Within ML-r2SCAN+rVV10, amorphous Cu60B23Hf17 oxynitride with 50% N (remark: a learned potential made the glass) is found to have a ΔE_form of -1.28 eV/atom.
Ce(111) on AlF3(01−12) was studied in ML-r2SCAN+rVV10 (remark: this method failed a lab check), where its ideal work of separation equals 1.07 J m⁻².
Within ML-r2SCAN+rVV10, amorphous Si59La41 oxynitride with 24% N (remark: a learned potential made the glass) is found to have a ΔE_form of -2.87 eV/atom.
Within ML-r2SCAN+rVV10, paired Ce-on-Ho and Ho-on-Ce antisites in Tl3CeHo2Te6 (No. 12) (charge: 0) is found to have a site-exchange energy for two neighboring atoms of 0.00 eV.
Within ML-r²SCAN, KNdPdSe2S (No. 11) is found to have an ion-clamped dielectric constant of 7.21.
Within ML-r2SCAN+rVV10, SiNi4Pd5Pb3 (No. 26) is found to have a modulus of rigidity (G) of 37.0 GPa.
NiRuGaAl (No. 47) was studied in ML-r²SCAN, where its modulus of rigidity (G) equals 106 GPa.
Within ML-r2SCAN with HSE06's shift, amorphous S13Se87 (remark: a learned potential made the glass; this method failed a lab check) is found to have an estimated Tauc-plot optical bandgap of 1.53 eV.
the interface of InP with In0.25Al0.6875Ga0.0625As, pseudomorphic on InP(110) was studied in ML-HSE06 + spin-orbit coupling (remark: this method failed a lab check), where its ΔEv (InP relative to In0.25Al0.6875Ga0.0625As) equals -0.18 eV.
a bilayer of NbI2Au2 was studied in ML-r2SCAN+rVV10 (remark: this method failed a lab check), where its W_sep equals 0.307 J m⁻².
Within ML-r²SCAN, ordered Hf1.5Zr1.5B2 (No. 127) is found to have a Drude plasma frequency calculated with r2SCAN of 3.16 eV.
Within ML-r²SCAN, the (201) surface of PdPtBi (C2/m) is found to have a γ_surf of 0.76 J m⁻².
Within ML-HSE06, the (10-10) surface of In2TeO6 (P321) (from the bulk band edges) is found to have an E_vac − E_VBM of 9.11 eV.
Bi2Te3 monolayer in contact with Zn(0001) was studied in ML-r2SCAN+rVV10 with HSE06 band edges (remark: this method failed a lab check), where its ΦBn equals -0.67 eV.
Within ML-HSE06 on a learned potential's paths, Ag migration by the vacancy mechanism in Ba2Ag2NiO2Te2 (I4/mmm) (charge: 1, path: the easiest) is found to have a diffusion barrier of 0.14 eV.
Rb2SnO2 (No. 19) was studied in ML-r2SCAN and r2SCAN+rVV10, where its εs equals 8.1.
CuAl on 3C-SiC(110) was studied in ML-r²SCAN, where its interfacial energy equals 2.34 J m⁻².
A Sr atom occupying a K lattice site in K2TiN2 (No. 72) was studied in ML-DD-RSH-CAM (remark: further charges may be stable), where its trap level Et − Ev (+1/0) equals 3.15 eV.
GaSe monolayer in contact with ZrC(100) was studied in ML-r2SCAN+rVV10, where its rigid work of separation equals 0.48 J m⁻².
Within ML-r2SCAN with HSE06 band edges, CdTe(001) with a PtSn overlayer (remark: this method failed a lab check) is found to have a ΦBn of 0.39 eV.
Within ML-r2SCAN with HSE06 band edges, Si on Al's site in AlN (Fm-3m) (remark: further charges may be stable) is found to have a trap level Et − Ev (+1/0) of 5.37 eV.
YCd6In2Sb3O18 (001) (No. 59) was studied in ML-r²SCAN, where its γ_surf equals 1.12 J m⁻².
Within ML-r²SCAN, a neutral Ti vacancy in Ti3Al13 (R3c) (Ti-rich) is found to have an E_form of 1.95 eV.
a-La0.86Zr0.14O1.57 was studied in ML-r²SCAN (remark: a learned potential made the glass), where its static dielectric constant ε0 equals 26.6.
Within ML-r2SCAN+rVV10, BaSe(100) [Fm-3m] with a Sc3InN(100) [Pm-3m] overlayer (remark: this method failed a lab check) is found to have an ideal work of separation of 0.82 J m⁻².
Mg2CoRh4As3 (No. 115) was studied in ML-r²SCAN, where its plasma energy equals 2.45 eV.
KYP4O12 (No. 4) was studied in ML-HSE06, where its estimated VBM–CBM gap equals 7.52 eV.
Ni as a dilute alloying solute in Sb (No. 166) was studied in ML-r2SCAN+rVV10, where its solution energy E_sol (elemental solute reference) equals 0.98 eV.
Ti3Co2Rh2O11 (C2/c) was studied in ML-r2SCAN+rVV10, where its mh equals 5.0 mₑ.
Within ML-DD-r2SCANH with spin-orbit coupling, BaSi(AlO3)2 (No. 167) is found to have an estimated VBM–CBM gap of 8.04 eV.
Within ML-r²SCAN, Pb2ReTcO6 (No. 74) is found to have an estimated VBM–CBM gap of 0.00 eV.
Cs2CaPbSb2 (No. 72) was studied in ML-r2SCAN+rVV10, where its estimated VBM–CBM gap equals 0.73 eV.